Machine-learning estimates, not calculations

compound & functional & remark & work of separation [J/m^2] \\
\hline
AlP(110)/KBr(110) interface & estimated r2SCAN+rVV10 & - & 0.37 \\
cubic TaN(100)/AlB$_2$(0001) interface & estimated r2SCAN+rVV10 & - & 3.6 \\
LaSb(100)/ZrMo$_2$(111) interface & estimated r2SCAN+rVV10 & - & 2.44 \\
Pmn21 Ag3AsS4(010) on Fm-3m CdF2(111) & estimated r2SCAN+rVV10 & - & 0.46 \\
MgF$_2$(110)/BaSiF$_6$(11-20) interface & estimated r2SCAN+rVV10 & - & 0.39 \\
Zr$_9$S$_2$(001)/LaSe(100) interface & estimated r2SCAN+rVV10 & - & 1.6 \\
Sb$_2$Te$_3$(0001)/SnO$_2$(110) interface & estimated r2SCAN+rVV10 & - & 0.4 \\
PdCu$_3$(111)/Mo(110) interface & estimated r2SCAN+rVV10 & - & 4.13 \\
TmTl(100)/Ta$_5$N$_6$(0001) interface & estimated r2SCAN+rVV10 & - & 2.86 \\
Fm-3m ZrC(100) on P63mc CdBr2(0001) & estimated r2SCAN+rVV10 & this method failed a lab check: work of separation & 0.42 \\
PdCoO$_2$(01-15)/Cr$_3$C(001) interface & estimated r2SCAN+rVV10 & - & 4.54 \\
GaSb(110)/Cu$_2$O(110) interface & estimated r2SCAN+rVV10 & - & 1.26 \\
MgPd(110)/TiRu(110) interface & estimated r2SCAN+rVV10 & - & 4.02 \\
P63mc MoN(10-10) on F-43m BN(100) & estimated r2SCAN+rVV10 & this method failed a lab check: work of separation & 2.33 \\
Ti$_3$SiC$_2$(0001)/Ti$_6$O(10-10) interface & estimated r2SCAN+rVV10 & - & 4.57 \\
IrO$_2$(100)/SiC(110) [F-43m] interface & estimated r2SCAN+rVV10 & this method failed a lab check: work of separation & 6.43 \\
HfRu(111)/Ta$_5$N$_6$(0001) interface & estimated r2SCAN+rVV10 & - & 3.59 \\
TiN(100)/YPd$_3$(110) interface & estimated r2SCAN+rVV10 & - & 2.35 \\
Pd$_3$Sn(100)/BaHCl(001) interface & estimated r2SCAN+rVV10 & this method failed a lab check: work of separation & 0.78 \\
I-4 Zr3Te(110) on Cmcm ScGe(010) & estimated r2SCAN+rVV10 & - & 2.92 \\
Fm-3m Ni(110) on I-42d CuGaS2(110) & estimated r2SCAN+rVV10 & this method failed a lab check: work of separation & 2.25 \\
NaCl(110)/BeTe(110) interface & estimated r2SCAN+rVV10 & - & 0.71 \\
NdCd(100)/NaInSe$_2$(01-12) interface & estimated r2SCAN+rVV10 & this method failed a lab check: work of separation & 2.13 \\
AlP(111)A/Tm$_2$O$_2$S(0001) interface & estimated r2SCAN+rVV10 & - & 1.96 \\